Estimates for ideal, clean interfaces

1. O-terminated PtCoO2 (0001) (delafossite structure)–CoAl (110) interface: ML-estimated r2SCAN+rVV10 (remark: this method has passed no lab check, and failed one on pairs that react) reversible work per unit area to separate the interface into two free surfaces 3.74 J/m^2
2. CuZn(110) on TaN-ended Ta2N(11−21) (ε-Fe2N structure): ML-estimated r2SCAN+rVV10 (remark: this method has passed no lab check, and failed one on pairs that react) reversible work per unit area to separate the interface into two free surfaces 3.1 J/m^2
3. fcc Al (110) deposited on orthorhombic TiSi (110): ML-estimated r2SCAN+rVV10 work per unit area to separate the interface into two free surfaces 2.21 J/m^2
4. tetragonal CoGa3 (001) deposited on cubic ZrMo2 (100): ML-estimated r2SCAN+rVV10 work per unit area to separate the interface into two free surfaces 4.13 J/m^2
5. tetragonal CoPt (100) deposited on tetragonal MgSiAs2 (101): ML-estimated r2SCAN+rVV10 (remark: this method failed a lab check: work of separation) work per unit area to separate the interface into two free surfaces 2.92 J/m^2
6. cubic ThN (100) deposited on hexagonal LiPd (10-11): ML-estimated r2SCAN+rVV10 work per unit area to separate the interface into two free surfaces 2.08 J/m^2
7. Ir(111) on Al2SiO5(101) (andalusite structure): ML-estimated r2SCAN+rVV10 (remark: this method failed a lab check: a work of adhesion's change between two substrates) reversible work per unit area to separate the interface into two free surfaces 0.93 J/m^2
8. Cmcm Sr2Ta2O7(010) on I-42m Cu2CdGeTe4(103): ML-estimated r2SCAN+rVV10 work per unit area to separate the interface into two free surfaces 0.34 J/m^2
9. bcc W (110) deposited on fcc Pb (100): ML-estimated r2SCAN+rVV10 work per unit area to separate the interface into two free surfaces 2.33 J/m^2
10. hexagonal ZrB2 (11-20) deposited on fcc Cu (110): ML-estimated r2SCAN+rVV10 work per unit area to separate the interface into two free surfaces 3.81 J/m^2
11. AuCu3-type TmIn3 (110) deposited on cubic MgPd (110): ML-estimated r2SCAN+rVV10 work per unit area to separate the interface into two free surfaces 2.22 J/m^2
12. TiN(001) on VSi-ended V3Si(001) (A15 structure): ML-estimated r2SCAN+rVV10 (remark: this method has passed no lab check, and failed one on pairs that react) reversible work per unit area to separate the interface into two free surfaces 2.56 J/m^2
13. tetragonal Zr3Te (110) deposited on orthorhombic YGe (010): ML-estimated r2SCAN+rVV10 work per unit area to separate the interface into two free surfaces 2.84 J/m^2
14. Fd-3m TiW(110) [bcc (110)] on I-42d ZnSiAs2(110): ML-estimated r2SCAN+rVV10 (remark: this method failed a lab check: work of separation) work per unit area to separate the interface into two free surfaces 2.9 J/m^2
15. orthorhombic YGe (001) deposited on TiSi2 (111) (Fddd): ML-estimated r2SCAN+rVV10 work per unit area to separate the interface into two free surfaces 2.05 J/m^2
16. I4/mcm Hf2Ge(211) on I4/mcm Ir3Si(110): ML-estimated r2SCAN+rVV10 work per unit area to separate the interface into two free surfaces 5.65 J/m^2
17. rutile IrO2 (100) deposited on bcc Ta (100): ML-estimated r2SCAN+rVV10 work per unit area to separate the interface into two free surfaces 5.48 J/m^2
18. orthorhombic BaPd (010) deposited on L21 Co2MnAl (100): ML-estimated r2SCAN+rVV10 work per unit area to separate the interface into two free surfaces 1.76 J/m^2
19. Pnma NiGe(001) on Immm K2PtS2(011): ML-estimated r2SCAN+rVV10 (remark: this method failed a lab check: work of separation) work per unit area to separate the interface into two free surfaces 0.7 J/m^2
20. YB2 (10−11) (aluminium diboride structure)–Pd (111) interface: ML-estimated r2SCAN+rVV10 (remark: this method has passed no lab check, and failed one on pairs that react) reversible work per unit area to separate the interface into two free surfaces 3.9 J/m^2
21. orthorhombic AlO2H (100) deposited on orthorhombic BaZnF4 (010): ML-estimated r2SCAN+rVV10 work per unit area to separate the interface into two free surfaces 0.93 J/m^2
22. Bi2O3 (−101) (bismite structure)–Pb (001) interface: ML-estimated r2SCAN+rVV10 (remark: this method failed a lab check: a work of adhesion's change between two substrates) reversible work per unit area to separate the interface into two free surfaces 0.55 J/m^2
23. cubic Ag2O (110) deposited on half-Heusler YPtSb (110): ML-estimated r2SCAN+rVV10 work per unit area to separate the interface into two free surfaces 2.46 J/m^2
24. hexagonal Tc (0001) deposited on tetragonal NbAs (001): ML-estimated r2SCAN+rVV10 work per unit area to separate the interface into two free surfaces 4.78 J/m^2
25. C15 NdMg2 (111) deposited on cubic TiRu (100): ML-estimated r2SCAN+rVV10 work per unit area to separate the interface into two free surfaces 3.66 J/m^2
26. fcc Ni (111) deposited on PbFCl-type BaHCl (001): ML-estimated r2SCAN+rVV10 (remark: this method failed a lab check: work of separation) work per unit area to separate the interface into two free surfaces 0.57 J/m^2
27. hexagonal Co (10-11) deposited on wurtzite-derived Mg2PN3 (100): ML-estimated r2SCAN+rVV10 (remark: this method failed a lab check: work of separation) work per unit area to separate the interface into two free surfaces 1.23 J/m^2
28. anti-ThCr2Si2-type Gd2BiO2 (103) deposited on trigonal BaMg2P2 (0001): ML-estimated r2SCAN+rVV10 (remark: this method failed a lab check: work of separation) work per unit area to separate the interface into two free surfaces 0.9 J/m^2
29. cubic Fe (110) deposited on tetragonal Mo5Si3 (101): ML-estimated r2SCAN+rVV10 work per unit area to separate the interface into two free surfaces 4.75 J/m^2
30. TiSi2 (010) (Cmcm) deposited on orthorhombic CoAsS (010): ML-estimated r2SCAN+rVV10 (remark: this method failed a lab check: work of separation) work per unit area to separate the interface into two free surfaces 2.39 J/m^2
31. CaWO4 (001) (scheelite structure)–Zr (0001) interface: ML-estimated r2SCAN+rVV10 (remark: this method failed a lab check: a work of adhesion's change between two substrates) reversible work per unit area to separate the interface into two free surfaces 2.16 J/m^2
32. fcc Cu (100) deposited on hexagonal Nb3Se4 (11-20): ML-estimated r2SCAN+rVV10 work per unit area to separate the interface into two free surfaces 1.22 J/m^2